Please note that all values here are machine-learned estimates of the indicated method's results, not actual calculations or measurements. Some random noise has been added.

Modelling B substituting for Ge directly beside Co on the Ge sublattice in germanium with ML-HSE06, one finds that the neutral binding energy (referenced to the two isolated neutral defects, positive if pairing is favoured) is -0.4 eV.
Going by ML-HSE06, the binding energy (energy released when two neutral defects form a neutral pair) for vanadium at an interstitial site adjacent to interstitial F in Ge (Fd-3m) should be about 1.23 eV.
At the ML-HSE06 level, the interstitial trapping energy for one Mo atom in an interstitial position held at a vacancy whose nearest neighbours include three Ge in Si (remark: all defects neutral) is 2.6 eV.
We report the ML-HSE06 total binding energy (neutral cluster relative to all its separate neutral parts, positive if bound) for the SbCV complex in silicon as about 2.3 eV.
Property: interstitial detachment energy (cost of moving the added interstitial far from the cluster, all species neutral); system: the complex formed when the Pt interstitial joins a monovacancy with one B substituted in its first shell in Ge (Fd-3m); ML-HSE06 value: 4.2 eV.
The predicted pair binding strength (energy by which the neutral pair lies below its separate neutral constituents) for the 1NN complex of a single Cu atom replacing Ge with the F-on-Si substitution in SiGe (F-43m), using ML-HSE06, is about 2.13 eV.
This section concerns a complex of one vacancy and one Ge on adjoining lattice sites in Si with interstitial Cu attached, whose trapping energy (energy released when the neutral cluster binds one more neutral interstitial) in ML-HSE06 is 4.13 eV.
When the nearest-neighbour configuration of vanadium at a site normally held by Ge and Ba substituting for Ge in SiGe (F-43m) is treated with ML-HSE06, the neutral complex binding energy is about 2.0 eV.
The predicted pair binding energy (energy of the isolated neutral defects minus that of the neutral pair) for interstitial H and substitutional Zn on the Si site on neighbouring sites in SiGe, using ML-HSE06, is 1.6 eV.
Checked the ML-HSE06 pairwise binding energy for the Zn_i defect with substitutional La on the Ge site as its nearest neighbour in Ge (remark: all defects neutral) and got about 2.27 eV.
As for Pd at an interstitial site bound to a vacancy with four Sb on neighbouring lattice sites in germanium (remark: all defects neutral), the incremental interstitial binding energy with ML-HSE06 comes out at 1.5 eV.
Based on ML-HSE06, the trap binding energy (last interstitial only, all species neutral, positive if trapped) for an interstitial S atom bound to a monovacancy with two As substituted in its first shell in Ge is estimated at 2.4 eV.
Method: ML-HSE06; property: defect binding energy (pair and separate parts all uncharged, positive means bound); structure: the nearest-neighbour pair of a single Se atom replacing Si and the Zr_i defect in SiGe, ordered as zinc blende (the real alloy is random); value: 0.91 eV.
Modelling the first-neighbour pair formed by a single Cl interstitial and an interstitial Ni atom in Si (Fd-3m) (remark: all defects neutral) with ML-HSE06, one finds that the pair binding energy is about 0.65 eV.
Question: For Be at a site normally held by Si next to substitutional C on the Si site in SiGe, ordered as zinc blende (the real alloy is random), what is the neutral complex binding energy in ML-HSE06? Answer: about -0.3 eV.
What does ML-HSE06 give for the interstitial trapping energy (energy before capture minus energy after, neutral charge states throughout) of Al at an interstitial site bound to the SeV complex in silicon? 5.4 eV.
